Estimates for ideal, clean interfaces

{"compound": "film of BN(110) (F-43m) on Sb2Te3(0001) (R-3m)", "method": "ML-estimated r²SCAN+rVV10", "work per unit area to separate the interface into two free surfaces [J/m2]": 0.3}
{"compound": "Hf(0001) on KCl(001) (rock salt structure)", "method": "ML-estimated r²SCAN+rVV10", "remark": "this method failed a lab check: a work of adhesion's change between two substrates", "reversible work per unit area to separate the interface into two free surfaces [J/m2]": 0.5}